Properties predicted by machine learning for known or invented materials:

Compound & Symmetry & System & Functional & Remark & Result \\
\hline
LiIn$_4$P$_3$Te$_2$ & I-4m2 & - & ML-r2SCAN+rVV10 & - & predicted energy gap 0.93 eV \\
Al$_{0.8125}$Ga$_{0.1875}$As$_{0.625}$Sb$_{0.375}$/Al$_{0.5}$In$_{0.5}$As heterojunction on GaSb(001) & - & - & ML-HSE06 with spin–orbit coupling & this method failed a lab check & E$_c$(In$_{0.5}$Al$_{0.5}$As) - E$_c$(Al$_{0.8125}$Ga$_{0.1875}$As$_{0.625}$Sb$_{0.375}$) -0.38 eV \\
Zr$_2$Rh in contact with CdSe(0001) & - & - & ML-r2SCAN & - & interface energy E$_{int}$ -0.60 J/m2 \\
amorphous GaAsSe (atomic ratio Ga:As:Se = 16:21:63) & - & - & ML-r2SCAN+D3 & a learned potential made the glass & ΔE$_f$ -0.23 eV/atom \\
TiPdAl & P6$_3$/mmc & - & ML-r2SCAN & - & plasma energy 3.83 eV \\
LaH$_6$CBrN$_5$O$_4$ & P-1 & - & ML-HSE06 & - & predicted energy gap 5.11 eV \\
Nd$_2$Se$_3$ & Pnma & substitutional nitrogen on the selenium site (N$_{Se}$) & ML-r2SCAN+rVV10 with HSE06 band edges & further charges may be stable; 4f levels left out & acceptor ionization energy (−1/0) 0.40 eV \\
Ag$_2$Zn$_2$Mg$_5$ & P-1 & - & ML-r2SCAN & - & predicted energy gap 0.00 eV \\
Ca$_2$C & P-3m1 & - & ML-r2SCAN & - & rigidity modulus 11.3 GPa \\
film of crystalline TaVN$_2$ on a-ZrO$_2$ & - & - & ML-r2SCAN & a learned potential made the glass & unrelaxed work of separation 2.52 J/m2 \\
VGaFe$_{28}$Ir$_3$ & P4mm & - & ML-r2SCAN & - & enthalpy of formation -0.09 eV/atom \\
arsenene monolayer contacted by NiSi$_2$(111) & - & - & ML-r2SCAN+rVV10 & - & unrelaxed work of separation W$_{sep}$ 0.73 J/m2 \\
BaSrSiO$_4$ & P3 & - & ML-r2SCAN & - & conduction-band effective mass 0.47 m0 \\
Sr$_2$AlNbO$_6$ & I4/m & (100) surface plane, from the bulk band edges & ML-r2SCAN & - & IP 6.73 eV \\
Lu$_2$Sc$_4$SiS$_5$ & C2/m & (10-1) surface plane & ML-r2SCAN & - & E$_{vac}$ − E$_F$ 2.87 eV \\
Mg$_2$ZrSi$_5$B$_2$ & P4/mbm & neutral zirconium monovacancy (V$_{Zr}$), Zr-rich limit & ML-r2SCAN & - & defect formation enthalpy ΔH$_f$ 3.75 eV \\